Surrogate-model predictions

{"formula": "InTe(111) (Fm-3m) on ZnS(110) (F-43m)", "xc": "ML-predicted r2SCAN+rVV10", "remark": "this method failed a lab check: work of separation", "work of separation per unit area [J m-2]": 0.5}
{"formula": "TaO2(101) (P4_2/mnm) on HgIn(01-12) (R-3m)", "xc": "ML-predicted r2SCAN+rVV10", "work of separation per unit area [J m-2]": 1.36}